formula  space group  system  functional  remark  result
RbLiRhF5  C2/c  -  ML-DFT (r2SCAN)  -  CBM effective mass 2.8 m_0
Cs2UO2(P2O7)  Pmmn, orthorhombic  H at an interstitial site  ML-DD-RSH-CAM  further charges may be stable  ε(+/0) − Ev 4.47 eV